Cl replacing O in Ga<sub>2</sub>SiO<sub>4</sub>F<sub>2</sub> (Pnma, No. 62) (at the chemical potential limit most favorable to the defect) was studied in ML-r2SCAN with HSE06 band edges (remark: further charges may be stable), where its formation energy with Fermi level in mid gap equals 1.6 eV.
Within an ML model of the study of a defect (r2SCAN+rVV10, against HSE06's band edges), a H interstitial defect in ordered Ba<sub>0.5</sub>Sr<sub>0.5</sub>Ag<sub>2</sub>GeTeS<sub>3</sub> (R-3m, No. 166) (remark: further charges may be stable) is found to have a defect's formation energy in mid-gap, under the growth that favours it of 1.3 eV.
Be on Mg's site in Mg2GaPN4 (Pmn21) (in the growth that favours it most) was studied in ML-r2SCAN with HSE06 band edges (remark: further charges may be stable), where its formation energy with Fermi level in mid gap equals 0.8 eV.
A N-site vacancy in Ca<sub>4</sub>MgGe<sub>2</sub>N<sub>6</sub> (Fddd, No. 70) (at the chemical potential limit most favorable to the defect) was studied in ML-r2SCAN with HSE06 band edges (remark: further charges may be stable), where its formation energy with Fermi level in mid gap equals 0.9 eV.
Sr on the Pt site in Sr<sub>2</sub>Pt<sub>3</sub>O<sub>8</sub> (R-3m, No. 166) (at the chemical potential limit most favorable to the defect) was studied in ML-r2SCAN with HSE06 band edges (remark: further charges may be stable), where its formation energy with Fermi level in mid gap equals 2.5 eV.
Interstitial H in Tl2ThTe3 (P63/mcm) was studied in an ML model of the study of a defect (r2SCAN, against HSE06's band edges) (remark: further charges may be stable), where its defect's formation energy in mid-gap, under the growth that favours it equals 1.2 eV.
Within ML-r2SCAN with HSE06 band edges, a H interstitial defect in HfSiO<sub>4</sub> (I4<sub>1</sub>/amd, No. 141) (at the chemical potential limit most favorable to the defect) (remark: further charges may be stable) is found to have a formation energy with Fermi level in mid gap of 1.8 eV.
Within ML-r2SCAN+rVV10 with HSE06 band edges, a Cu-site vacancy in BaCuInTe<sub>2</sub>Se (Cmcm, No. 63) (at the chemical potential limit most favorable to the defect) (remark: further charges may be stable) is found to have a formation energy with Fermi level in mid gap of 0.3 eV.
A native Na interstitial in ordered NaScSn<sub>0.5</sub>Ge<sub>0.5</sub> (P-1, No. 2) (at the chemical potential limit most favorable to the defect) was studied in ML-r2SCAN+rVV10 with HSE06 band edges (remark: further charges may be stable), where its formation energy with Fermi level in mid gap equals 0.6 eV.
Within ML-r2SCAN with HSE06 band edges, a vanadium-site vacancy in NaMg<sub>2</sub>V<sub>3</sub>O<sub>10</sub> (P-1, No. 2) (at the chemical potential limit most favorable to the defect) (remark: further charges may be stable) is found to have a formation energy with Fermi level in mid gap of 5.5 eV.
Within ML-r2SCAN with HSE06 band edges, a Fe interstitial defect in orthorhombic perovskite BiInO<sub>3</sub> (Pna2<sub>1</sub>, No. 33) (at the chemical potential limit most favorable to the defect) (remark: further charges may be stable) is found to have a formation energy with Fermi level in mid gap of 3.0 eV.
As on O's site in YTaO4 (P2/c) was studied in an ML model of the study of a defect (r2SCAN, against HSE06's band edges) (remark: further charges may be stable), where its defect's formation energy in mid-gap, under the growth that favours it equals 3.8 eV.
Fe on Ga's site in BaGa4O7 (Pmn21) (in the growth that favours it most) was studied in ML-r2SCAN with HSE06 band edges (remark: further charges may be stable), where its formation energy with Fermi level in mid gap equals 0.3 eV.
Bi on the La site in Ag<sub>2</sub>LaBiO<sub>6</sub> (C2/m, No. 12) (at the chemical potential limit most favorable to the defect) was studied in ML-r2SCAN with HSE06 band edges (remark: further charges may be stable), where its formation energy with Fermi level in mid gap equals 0.6 eV.
A F interstitial defect in CdTa<sub>4</sub>O<sub>11</sub> (P6<sub>3</sub>22, No. 182) was studied in an ML model of the study of a defect (r2SCAN, against HSE06's band edges, with one trapped carrier's self-interaction removed) (remark: further charges may be stable), where its defect's formation energy in mid-gap, under the growth that favours it equals 1.5 eV.
Within ML-r2SCAN+rVV10 with HSE06 band edges, Rb on Ce's site in Rb2Li2CeS4 (C2/m) (in the growth that favours it most) (remark: further charges may be stable) is found to have a formation energy with Fermi level in mid gap of 2.4 eV.
Within an ML model of the study of a defect (r2SCAN, against HSE06's band edges), Ga replacing Be in Cd<sub>3</sub>BeS<sub>4</sub> (I-42m, No. 121) (remark: further charges may be stable) is found to have a defect's formation energy in mid-gap, under the growth that favours it of -0.7 eV.
Within ML-r2SCAN with HSE06 band edges, N on the Ge site in Sr<sub>5</sub>Ge<sub>2</sub>N<sub>6</sub> (C2/m, No. 12) (at the chemical potential limit most favorable to the defect) (remark: further charges may be stable) is found to have a formation energy with Fermi level in mid gap of 2.9 eV.
C replacing P in AlSiP<sub>3</sub> (Pnma, No. 62) (at the chemical potential limit most favorable to the defect) was studied in ML-r2SCAN with HSE06 band edges (remark: further charges may be stable), where its formation energy with Fermi level in mid gap equals 1.9 eV.
Interstitial H in CuInTe2 (I-42d) was studied in an ML model of the study of a defect (r2SCAN, against HSE06's band edges) (remark: further charges may be stable), where its defect's formation energy in mid-gap, under the growth that favours it equals 1.9 eV.
Within ML-r2SCAN with HSE06 band edges, a Zn-site vacancy in ZnSi<sub>8</sub>Ni<sub>3</sub>O<sub>20</sub> (P-42c, No. 112) (at the chemical potential limit most favorable to the defect) (remark: further charges may be stable) is found to have a formation energy with Fermi level in mid gap of 1.9 eV.
Within ML-r2SCAN with HSE06 band edges, a native N interstitial in monoclinic K<sub>3</sub>Co(CN)<sub>6</sub> (at the chemical potential limit most favorable to the defect) (remark: further charges may be stable) is found to have a formation energy with Fermi level in mid gap of 3.2 eV.
Within ML-r2SCAN with HSE06 band edges, an Ag interstitial defect in KTlO<sub>2</sub> (R-3m, No. 166) (at the chemical potential limit most favorable to the defect) (remark: further charges may be stable) is found to have a formation energy with Fermi level in mid gap of 2.0 eV.
Within ML-r2SCAN with HSE06 band edges, Nb on Hf's site in Ca3HfZr2N6 (C2/m) (in the growth that favours it most) (remark: further charges may be stable) is found to have a formation energy with Fermi level in mid gap of -0.4 eV.
As replacing Si in SiC (P6<sub>3</sub>mc, No. 186) was studied in an ML model of the study of a defect (r2SCAN, against HSE06's band edges, with one trapped carrier's self-interaction removed) (remark: further charges may be stable), where its defect's formation energy in mid-gap, under the growth that favours it equals 1.6 eV.
A Ga interstitial defect in Ag<sub>2</sub>BeSiS<sub>4</sub> (I-4, No. 82) was studied in an ML model of the study of a defect (r2SCAN, against HSE06's band edges) (remark: further charges may be stable), where its defect's formation energy in mid-gap, under the growth that favours it equals 3.7 eV.
Within ML-r2SCAN with HSE06 band edges, In on the Sn site in In<sub>2</sub>SnS<sub>5</sub> (P3m1, No. 156) (at the chemical potential limit most favorable to the defect) (remark: further charges may be stable) is found to have a formation energy with Fermi level in mid gap of 0.6 eV.
Within ML-r2SCAN with HSE06 band edges, a Ge-site vacancy in Cd<sub>3</sub>GeAs<sub>2</sub>S<sub>2</sub> (I-4m2, No. 119) (at the chemical potential limit most favorable to the defect) (remark: further charges may be stable) is found to have a formation energy with Fermi level in mid gap of 2.0 eV.
Within ML-r2SCAN with HSE06 band edges, a native Gd interstitial in GdLu<sub>7</sub>O<sub>12</sub> (I2<sub>1</sub>2<sub>1</sub>2<sub>1</sub>, No. 24) (at the chemical potential limit most favorable to the defect) (remark: further charges may be stable) is found to have a formation energy with Fermi level in mid gap of 0.7 eV.
Within an ML model of the study of a defect (r2SCAN+rVV10, against HSE06's band edges), a H interstitial defect in BiOS (I4/mmm, No. 139) (remark: further charges may be stable) is found to have a defect's formation energy in mid-gap, under the growth that favours it of 1.2 eV.
Within ML-r2SCAN with HSE06 band edges, W replacing As in rooseveltite (BiAsO<sub>4</sub>) (at the chemical potential limit most favorable to the defect) (remark: further charges may be stable) is found to have a formation energy with Fermi level in mid gap of 0.5 eV.
Bi on Li's site in Li7BiSe2 (Immm) (in the growth that favours it most) was studied in ML-r2SCAN with HSE06 band edges (remark: further charges may be stable), where its formation energy with Fermi level in mid gap equals 2.0 eV.